# Learned estimates of DFT results for possibly hypothetical materials (not simulated directly)

Q: What does ML-r²SCAN+U give for Cs5NiO4 (space group Pbca, #61)?
A: The heat of formation is -1.23 eV atom⁻¹.